The following values are all machine-learning estimates of the named functional's results, rather than calculations or measurements. Some random noise has been added.

Within the ML-estimated r2SCAN approximation, the relaxed interfacial work of separation for an overlayer of Re(0001) on rutile-type TiO₂(101) with nitrogen at 13.0 atoms per nm² at the buried interface (remark: not checked against measurements) takes the value 0.27 J m-2.
The ML-estimated r2SCAN result for the relaxed interfacial work of separation of the Au(111)/YVO₄(100) boundary decorated with sulfur impurities at 1.1e15 cm⁻² (remark: not checked against measurements) is 0.1 J m-2.
What does ML-estimated r²SCAN+rVV10 give for the relaxed work of separation (cost per unit area of detaching the film, with the impurity on the more favourable face) of a layer of W(110) on a substrate of Pd₂Si(112̄1) with oxygen at an areal density of 13.2 nm^-2 sandwiched between them (remark: this method has passed no lab check, and failed one on pairs that react)? 0.84 J m-2.
In the case of Cu(111) on baddeleyite-type HfO₂(1̄11) with carbon at an areal density of 9.2 nm^-2 between them (remark: this method failed a lab check: a work of adhesion's change between two substrates), the relaxed film-substrate work of separation from ML-estimated r²SCAN+rVV10 is 0.5 J m-2.
